Properties predicted by machine learning for materials that may not exist (not simulated directly).

We ran an ML model of the study of adsorption in HSE06+D4 (starting from r2SCAN's structures) on a (100) slab of orthorhombic Li$_{2}$NiMgP$_{2}$ [Pna2$_{1}$] and found that its NH$_{3}$ adsorption energy (HSE06+D4) is -0.93 eV. When a (100) slab of orthorhombic IrSi$_{2}$ [Pnnm] is calculated with ML-RPBE, the CO adsorption energy using the revised PBE functional of Hammer, Hansen and Nørskov is -1.02 eV. When a (10-10) slab of hexagonal La$_{3}$HgAlS$_{7}$ [P6$_{3}$] is calculated with ML-RPBE, the CO adsorption energy using the revised PBE functional of Hammer, Hansen and Nørskov is -0.25 eV. We ran ML-r²SCAN on the (114) surface of Ce3Cu4Si4 [Immm] and found that its DFT-r2SCAN adsorption energy of atomic chlorine is -2.54 eV. We ran ML-RPBE on a (100) slab of monoclinic Ag$_{3}$S$_{4}$ [C2/m] and found that its CH$_{3}$ adsorption energy using the revised PBE functional of Hammer, Hansen and Nørskov is 0.90 eV. When the (001) surface of YbRu2Al10 [Cmcm] is calculated with ML-BEEF-vdW, on RPBE's structures, the H adsorption energy (BEEF-vdW) is -0.44 eV. When a (11-20) slab of hexagonal RuBi [P6$_{3}$/mmc] is calculated with an ML model of the study of adsorption in HSE06 (starting from r2SCAN's structures), the HSE06 adsorption energy of OH is 0.09 eV. When the (20-21) surface of YCo6Si4 [P-6m2] is calculated with an ML model of the study of adsorption in HSE06 (starting from r2SCAN's structures), the HSE06 adsorption energy of O is -1.29 eV. When a (40-1) slab of monoclinic Fe$_{5}$Co$_{4}$Ge [C2/m] is calculated with ML-RPBE, the energy of hydrogen adsorption with the revised Perdew–Burke–Ernzerhof (RPBE) functional is -0.55 eV. We ran ML-BEEF-vdW, on RPBE's structures on a (100) slab of orthorhombic MgCd$_{2}$S$_{3}$ [Cmc2$_{1}$] and found that its H adsorption energy (BEEF-vdW) is 1.51 eV. When a (112) slab of tetragonal Fe$_{7}$Ba$_{5}$O$_{12}$ [P4/mmm] is calculated with ML-RPBE, the energy of hydrogen adsorption with the revised Perdew–Burke–Ernzerhof (RPBE) functional is -0.70 eV. When a (-111) slab of triclinic Pd$_{2}$CuSi$_{4}$ [P-1] is calculated with ML-RPBE, the energy of hydrogen adsorption with the revised Perdew–Burke–Ernzerhof (RPBE) functional is -0.38 eV. We ran ML-BEEF-vdW, on RPBE's structures on a (001) slab of tetragonal Ti$_{6}$Nb$_{9}$Al$_{4}$Ga$_{5}$Sn [P4/mmm] and found that its H adsorption energy (BEEF-vdW) is -0.41 eV. When a (121) slab of orthorhombic ZrVTc [Imma] is calculated with ML-r²SCAN, the DFT-r2SCAN adsorption energy of atomic hydrogen is -1.17 eV. We ran ML-RPBE on a (0001) slab of rhombohedral YScMg$_{2}$Au$_{4}$ [R-3m] and found that its energy of carbon adsorption with the revised Perdew–Burke–Ernzerhof (RPBE) functional is 3.18 eV. We ran ML-RPBE on a (100) slab of monoclinic KNa$_{2}$AuO$_{2}$ [C2/c] and found that its CH$_{3}$ adsorption energy using the revised PBE functional of Hammer, Hansen and Nørskov is 1.36 eV. When a (101) slab of orthorhombic CaNiZn [Pnma] is calculated with ML-RPBE, the energy of nitrogen adsorption with the revised Perdew–Burke–Ernzerhof (RPBE) functional is -0.20 eV. When a (100) slab of cubic Cu$_{2}$ZnTe$_{2}$ [F-43m] is calculated with an ML model of the study of adsorption in HSE06+D4 (starting from r2SCAN's structures), the OH adsorption energy (HSE06+D4) is 0.66 eV. We ran ML-RPBE on the (100) surface of Co2S2ICl [P-42m] and found that its energy of oxygen adsorption with the revised Perdew–Burke–Ernzerhof (RPBE) functional is 1.74 eV. We ran ML-r²SCAN on a (112) slab of tetragonal CeCr$_{4}$Zn$_{8}$ [I4/mmm] and found that its DFT-r2SCAN adsorption energy of atomic nitrogen is -1.44 eV. When a (301) slab of tetragonal K$_{5}$Mg$_{4}$Se [I4/mmm] is calculated with ML-RPBE, the CO adsorption energy using the revised PBE functional of Hammer, Hansen and Nørskov is -0.42 eV. When a (001) slab of monoclinic Ce$_{5}$S$_{7}$ [C2/m] is calculated with ML-RPBE, the energy of nitrogen adsorption with the revised Perdew–Burke–Ernzerhof (RPBE) functional is -0.15 eV. We ran ML-RPBE on a (120) slab of monoclinic Mn$_{3}$FeGe$_{3}$ [Pm] and found that its energy of hydrogen adsorption with the revised Perdew–Burke–Ernzerhof (RPBE) functional is -0.50 eV. When the (110) surface of Ta3Mo4Cr [P4/mmm] is calculated with ML-BEEF-vdW, on RPBE's structures, the H adsorption energy (BEEF-vdW) is -0.80 eV. We ran ML-r²SCAN on a (001) slab of tetragonal BaSb$_{3}$Te$_{4}$Pt$_{5}$ [P-4m2] and found that its DFT-r2SCAN adsorption energy of atomic hydrogen is -0.06 eV. When a (110) slab of tetragonal AlSi$_{3}$ [P-4m2] is calculated with an ML model of the study of adsorption in HSE06+D4 (starting from r2SCAN's structures), the adsorption energy of oxygen from HSE06 with the D4 dispersion correction is -1.44 eV. We ran an ML model of the study of adsorption in HSE06+D4 (starting from r2SCAN's structures) on a (001) slab of orthorhombic CrSI [Pmmn] and found that its CO adsorption energy (HSE06+D4) is -0.22 eV. We ran ML-r²SCAN on a (112) slab of monoclinic MnGe [C2/m] and found that its DFT-r2SCAN adsorption energy of atomic sulfur is -1.41 eV. When a (010) slab of monoclinic TeO$_{3}$ [P2$_{1}$/c] is calculated with an ML model of the study of adsorption in HSE06 (starting from r2SCAN's structures), the HSE06 adsorption energy of H$_{2}$O is -1.10 eV. When a (211) slab of cubic FrK$_{2}$Sb [Fm-3m] is calculated with an ML model of the study of adsorption in HSE06 (starting from r2SCAN's structures), the HSE06 adsorption energy of CO is -0.36 eV. When a (210) slab of orthorhombic WTaGe [Pnma] is calculated with ML-RPBE, the energy of hydrogen adsorption with the revised Perdew–Burke–Ernzerhof (RPBE) functional is -0.70 eV. We ran ML-RPBE on the (130) surface of Zr3SiN [Cmcm] and found that its energy of hydrogen adsorption with the revised Perdew–Burke–Ernzerhof (RPBE) functional is -1.35 eV.